compound, space group, method, result
Sc₅AgTe₄, I4/m, ML-DFT-r2SCAN, elastic modulus c11 120 GPa
Rh2Sc4Zn3Sn, P-4m2, ML-DFT-r2SCAN, formation energy E_f calculated with spin–orbit coupling (SOC) -0.62 eV/atom
YbEuB8O14, P2221, ML-DFT-r2SCAN, estimated smallest same-k valence-to-conduction gap with SOC 0.30 eV
MgCaBaSbP, Cmc2₁, ML-r²SCAN+rVV10 and r²SCAN, k²_max (thickness-shear mode) 5.5 %
cubic GaAs (110) with a tetragonal CdGeAs₂ (101) overlayer, -, ML-r²SCAN+rVV10 with HSE06 band edges, conduction-band offset (CdGeAs₂ minus GaAs) -0.62 eV
Zn₂RbK₂As₂P₂, P1̄, ML-r²SCAN+rVV10 shifted to the HSE06 gap, RI at 589 nm 3.10
AsNiRuAl, F4̄3m, ML-DFT-r2SCAN, absorptive part of the interband relative permittivity at 0.75 eV 36.0
Y5AsP4, C2/c, ML-DFT-r2SCAN, max. plasma freq. 1.67 eV